Estimates, from a fitted model

Columns: ML-estimated bulk modulus [GPa]; ML-estimated thermal conductivity [W/(m K)]; ML-estimated volume per atom V₀ [Å³]
Cr50N2 185 18.2 11.7
CuMgS2 70 3.52 19.0
Ba4Cu2SiGe2S12 46.8 0.81 25
Mg0.52Fe0.48S 73 2.88 17.8
Rb0.5K0.5B5.67 125 33.2 11.0
Zr2SiN 176 29.5 15.2
EuPd2.6Ni0.4B0.48 128 11.6 16.1
Ni2CaSb2 80 30.3 19.7